Surrogate-model predictions

compound; functional; remark; work of separation W_sep [J/m²]
R-3m Sb(0001) on Fm-3m Co2MnSn(111); estimated r2SCAN+rVV10; -; 2.3
cubic ZrRh3 (111) on hexagonal Pt2B (0001); estimated r2SCAN+rVV10; -; 4.2
CsCl-type NdCd (110) on cubic Laves phase PrPt2 (110); estimated r2SCAN+rVV10; -; 3
hcp Lu (10-11) on tetragonal CaMoO4 (101); estimated r2SCAN+rVV10; this method failed a lab check: work of separation; 2.6
cubic TiRu (110) on trigonal SiO2 (10-10); estimated r2SCAN+rVV10; this method failed a lab check: work of separation; 3.3
orthorhombic MgB7 (011) on rhombohedral ZnPtF6 (01-12); estimated r2SCAN+rVV10; -; 2
rhombohedral Ni3C (11-23) on monoclinic As2Te3 (001); estimated r2SCAN+rVV10; this method failed a lab check: work of separation; 2
bcc Nb (110) on stannite Ag2ZnSnS4 (001); estimated r2SCAN+rVV10; this method failed a lab check: work of separation; 2.8
fcc Pd (111) on fcc Ag (100); estimated r2SCAN+rVV10; -; 2.9
monoclinic Cu2SiSe3 (010) on tetragonal CaMoO4 (101); estimated r2SCAN+rVV10; -; 0.4
P63/mmc NiSb(0001) on C2/m Ni3Sn4(20-1); estimated r2SCAN+rVV10; -; 2.9
orthorhombic Mo2C (010) on hexagonal Ho (0001); estimated r2SCAN+rVV10; -; 4